Machine-learning estimates, not calculations

The first-neighbour pair formed by the O_i defect and a single Li interstitial in monoclinic HfO2 was studied in surrogate HSE06, where its binding energy of the complex formed via Li_i(+1) + O_i(-2) → Li_i–O_i(-1) equals 0.98 eV.

La on Mo's site next to Sr on Mo's site in bulk 2H-MoS2 was studied in ML-estimated HSE06 (remark: shallow levels aren't counted), where its ε(0/-1) above the valence band maximum equals 0.46 eV.

Within ML-predicted HSE06, substitutional Fe on the Al site in the first coordination shell of the Si-on-Al substitution in wurtzite AlN [P63mc] is found to have an energy gain upon Fe_Al(-1) + Si_Al(+1) → Fe_Al–Si_Al(0) of 0.7 eV.

Within surrogate HSE06, a single O interstitial and an extra Co atom between lattice sites on neighbouring sites in sphalerite (ZnS) is found to have a stabilization energy of the pair in Co_i(+1) + O_i(0) → Co_i–O_i(+1) of 0.53 eV.

The C_Ga-W_Ga complex in wurtzite GaN was studied in surrogate HSE06 (remark: shallow levels aren't counted), where its transition level below conduction band (+4/+3) equals 2.31 eV.

Within ML-r2SCAN, the Sb interstitial [+1] in zircon, ZrSiO4 is found to have a migration barrier of 0.42 eV.

Within ML-predicted HSE06, a nearest-neighbor pair of a C_i interstitial and carbon substituting for nitrogen in β-Si3N4 [P63/m] is found to have a binding energy in the neutral charge state of 2.74 eV.

Within ML-HSE06, the Li interstitial directly beside Cl at an interstitial site in diamond cubic Si is found to have a binding energy for all-neutral constituents of 0.68 eV.

Within estimated HSE06, the Y_Ga-Na_i complex in zinc-blende GaSb is found to have a pair binding energy (Y_Ga(0) + Na_i(+1) → Y_Ga–Na_i(+1)) of 0.11 eV.

Within ML-estimated HSE06, Au atom at an interstitial site in charge state +3 in SiO2 (α-quartz) is found to have an energy barrier for diffusion (excluding formation) of 0.66 eV.

Nb_N–V_N pair in ZrN (rock-salt) was studied in ML-predicted r2SCAN, where its rate-limiting migration barrier equals 4.17 eV.

Within ML-predicted HSE06, Ca on Al's site next to N on O's site in theta-Al2O3 [C2/m] is found to have a binding energy (positive if they attract) (Ca_Al(-1) + N_O(0) → Ca_Al–N_O(-1)) of -0.04 eV.

Cu occupying one Ga site and the Ni_Ga substitutional defect side by side in zinc-blende GaAs [F-43m] was studied in ML-predicted HSE06, where its energy released by the reaction Cu_Ga(-1) + Ni_Ga(-1) → Cu_Ga–Ni_Ga(-2) equals -0.11 eV.

Within ML-estimated HSE06, a vacancy of Ga next to interstitial Cr in β-Ga2O3 (remark: shallow levels aren't counted) is found to have a ε(+1/0) above the valence band maximum of 2.08 eV.

Within ML-estimated HSE06, the W_Ce-C_i pair in fluorite CeO2 is found to have a reaction energy gain for W_Ce(+1) + C_i(0) → W_Ce–C_i(+1) of 1.73 eV.

Mo migration by the vacancy mechanism in SiC [P63mc] (4H, on Si's site, paired with a vacancy of Si, charge -1) was studied in surrogate r2SCAN, where its migration barrier equals 4.1 eV.

Within ML-predicted HSE06, Br on Te's site next to I on Te's site in zinc-blende CdTe (remark: shallow levels aren't counted) is found to have an energy of the +2/0 transition above the valence band top of 1.46 eV.

In on Ga's site next to a vacancy of P in zinc-blende GaP [F-43m] was studied in ML-predicted HSE06, where its Fermi-level-dependent binding energy at the valence band's top equals 0.33 eV.

Cr substituting for C and one Sn atom in place of a host C atom on neighbouring sites in C [Fd-3m] was studied in surrogate HSE06, where its reaction energy gain for Cr_C(0) + Sn_C(0) → Cr_C–Sn_C(0) equals -0.45 eV.

The C-on-Ge substitution immediately neighbouring the Fe interstitial in germanium was studied in ML-estimated HSE06, where its binding energy at E_F = mid-gap equals 0.1 eV.

Within surrogate HSE06, a single Be interstitial adjacent to F at an interstitial site in hexagonal La2O3 (remark: shallow levels aren't counted) is found to have a position of the +1/-1 level above the VBM of 4.17 eV.

A B_Zr substitution next to a vacant oxygen site in monoclinic ZrO2 was studied in estimated HSE06, where its defect-pair binding energy for B_Zr(-1) + v_O(+1) → B_Zr–v_O(0) equals 1.03 eV.

A nearest-neighbor pair of Mo substituting for Y and a Ge_Y substitution in cubic Y2O3 [Ia-3] was studied in ML-predicted HSE06, where its binding energy (positive if they attract) (Ge_Y(-1) + Mo_Y(-1) → Ge_Y–Mo_Y(-2)) equals 0.62 eV.

Molybdenum migration by the vacancy mechanism in CoSi2 [Fm-3m] (fluorite-type, on Si's site, paired with a vacancy of Si) was studied in ML-predicted r2SCAN, where its energy barrier for diffusion (excluding formation) equals 2.15 eV.